Machine-learning estimates, not calculations

RbIO₃(112̄0)/NaRhO₂(0001) interface by ML-estimated r²SCAN+rVV10 -> work of separation 0.8 J/m²
Mo(110)/CaGa₂As₂(112̄0) interface by ML-estimated r²SCAN+rVV10 (remark: this method failed a lab check: work of separation) -> work of separation 2.6 J/m²
NaCl(100)/t-ZrO₂(100) interface by ML-estimated r²SCAN+rVV10 -> work of separation 0.5 J/m²
I-42m Cu2CdSiTe4(001) on I4/mcm TlSe(211) by ML-estimated r²SCAN+rVV10 -> work of separation 0.5 J/m²